O on Te's site in InGa2Te3 in C2/m was studied in ML-r²SCAN+rVV10 with HSE06 band edges (remark: further charges may be stable), where its (0/−1) level relative to the valence band maximum equals 1.37 eV.

A vacant sulfur site in Cs₂SeS₂ in Cmc2₁ was studied in ML-r²SCAN+rVV10 with HSE06 band edges (remark: further charges may be stable), where its (0/−1) level relative to the valence band maximum equals 1.94 eV.

Nb on Hf's site in HfSnS3 in Pnma was studied in ML-r²SCAN+rVV10 with HSE06 band edges (remark: further charges may be stable), where its (0/−1) level relative to the valence band maximum equals 1.20 eV.

Within ML-HSE06, Ga vacancy in LiTaCoGa in F-43m (remark: further charges may be stable) is found to have a (0/−1) level relative to the valence band maximum of 0.56 eV.

Magnesium incorporated on the yttrium sublattice in YSi₃N₅ in P2₁2₁2₁ was studied in ML-DD-RSH-CAM (remark: further charges may be stable), where its (0/−1) level relative to the valence band maximum equals 1.50 eV.

Sodium incorporated on the bismuth sublattice in AgBiVO₅ in P1̄ was studied in ML-r²SCAN with HSE06 band edges (remark: further charges may be stable), where its (0/−1) level relative to the valence band maximum equals 0.53 eV.

Within ML-r²SCAN with HSE06 band edges, a vacant selenium site in Mg₂In₂Se₄S in P3̄m1 (remark: further charges may be stable) is found to have a (0/−1) level relative to the valence band maximum of 1.58 eV.

Platinum incorporated on the germanium sublattice in GST-124 in R3m was studied in ML-r²SCAN+rVV10 with HSE06 band edges (remark: further charges may be stable), where its (0/−1) level relative to the valence band maximum equals 0.11 eV.